Surrogate-model predictions

Within ML-r²SCAN+rVV10, R-3m CsICl2(01-12) on P-1 Nb2Se9(010) is found to have a work of separation of 0.3 J/m².

Pm-3m TiRe(110) on Pm-3n Nb3Pt(110) was studied in ML-r²SCAN+rVV10, where its work of separation equals 5 J/m².

a Pm-3m TbHg (111)/I-42m Cu2CdSnTe4 (001) junction was studied in ML-r²SCAN+rVV10 (remark: this method failed a lab check: work of separation), where its work of separation equals 2.2 J/m².

Within ML-r²SCAN+rVV10, Na (110) on top of ThO2 (110) (remark: this method failed a lab check: a work of adhesion's change between two substrates) is found to have a work of separation of 0.5 J/m².

Within ML-r²SCAN+rVV10, a C2/c Cu6Sn5 (110)/P6_3/mmc Zr (10-11) junction is found to have a work of separation of 3.1 J/m².

Within ML-r²SCAN+rVV10, a Pbcn Mo2C (101)/I4_1/a HfGeO4 (112) junction (remark: this method failed a lab check: work of separation) is found to have a work of separation of 2.6 J/m².

a Pm-3m TiRe (110)/Fd-3m TiW (110) [bcc (110)] junction was studied in ML-r²SCAN+rVV10, where its work of separation equals 6.4 J/m².

Within ML-r²SCAN+rVV10, Ni (111) on top of Ta2Si (112) (remark: this method has passed no lab check, and failed one on pairs that react) is found to have a work of separation of 4.7 J/m².

Within ML-r²SCAN+rVV10, a P-3m1 HfTe2 (0001)/I4_1md NbAs (103) junction is found to have a work of separation of 0.5 J/m².

Fdd2 Sr3P4(110) on P4mm PbTiO3(100) was studied in ML-r²SCAN+rVV10, where its work of separation equals 1.2 J/m².

P6/mmm MgB2(10-10) on P63/mmc Ta2AlC(0001) was studied in ML-r²SCAN+rVV10, where its work of separation equals 5.5 J/m².

a F-43m GaP (110)/I4/mmm Tb2O2Te (101) junction was studied in ML-r²SCAN+rVV10, where its work of separation equals 0.7 J/m².